Surrogate-model predictions

Crystal & Space group & System & Functional & Remark & Result \\
\hline
monoclinic HfO$_2$ & P2$_1$/c, monoclinic & O self-interstitial next to an interstitial Cr atom & ML-predicted HSE06 & shallow levels aren't counted & (2+/+) defect level above the top of the valence band 2.09 eV \\
β-Ga2O3 & C2/m & Fe on Ga's site next to interstitial Fe & ML-predicted HSE06 & - & binding energy (energy cost of separating the pair) for Fermi level at the conduction band minimum 0.43 eV \\